Formula & Functional & Remark & ε(0) \\
\hline
amorphous SnSiWO$_{x}$ (Sn:Si:W = 67:18:15) & ML-r²SCAN & a learned potential made the glass & 11.9 \\